NiY2S4 [P-1] | ML-r2SCAN+U | formation energy: -1.80 eV atom⁻¹
CrAlO4F [Pnna], (111) face | ML-r2SCAN+rVV10 | E_surf: 0.74 J/m^2
Rb3Ir7 [Cmmm] | ML-r2SCAN meta-GGA | resistivity ρ at 300 K: 44.3 μΩ cm
RhScBa3O6 [R-3c] | ML-r2SCAN meta-GGA | mh*: 4.4 m_0
La-Si metallic glass (30 at.% Si, balance La) | ML-r2SCAN with HSE06's shift (remark: a learned potential made the glass; this method failed a lab check) | predicted optical band gap Eg from the Tauc plot: 2.20 eV
InEr2C [P63/mmc] | ML-r2SCAN meta-GGA | resistivity ρ at 300 K: 38.3 μΩ cm
CrNa2H2F8 [C2/m] | ML-r2SCAN+U (remark: without LO-TO splitting) | top zone-centre optical mode: 3165 1/cm
AlSrLuO4 [I4mm] | ML-HSE06 hybrid DFT | predicted band gap: 5.36 eV
ZnPdBaSb2 [P4/nmm], (111) face | ML-r2SCAN+rVV10 | E_surf: 0.76 J/m^2
Ni5Fe5InAl3 [P4/mmm] | ML-r2SCAN meta-GGA | bare plasma frequency ωpl: 4.69 eV
V3Ag11TeO15 [P21/c] | ML-r2SCAN+rVV10 | electron effective mass: 1.39 m_0
Ba7CdSe8 [F-43m], vacant cadmium site (Va_Cd), in the growth regime where the defect forms most readily | ML-r2SCAN with HSE06 band edges (remark: further charges may be stable) | defect formation energy E^f for a mid-gap Fermi level: 1.29 eV
Cd5Tl4Al2O14 [P-3m1] | ML-r2SCAN+U | G: 38.3 GPa
Fe13Si2 [C2/m], (131) face | ML-r2SCAN meta-GGA | electron work function: 4.75 eV
ML gallium selenide contacted by niobium disulfide | ML-r2SCAN+rVV10 | ideal work of separation (unrelaxed): 0.27 J/m^2
amorphous silicon calcium boron oxynitride (Ca/(Si+Ca+B) = 0.3, B/(Si+Ca+B) = 0.22, N/(N+O) = 0.41) | ML-r2SCAN with HSE06's shift (remark: a learned potential made the glass; this method failed a lab check) | predicted optical band gap Eg from the Tauc plot: 5.16 eV